Surrogate-model predictions

## SiC (space group P63mc), Sn migration by the vacancy mechanism, 4H, on C's site, paired with a vacancy of C, charge -1
ML-r²SCAN results
migration barrier: 5.11 eV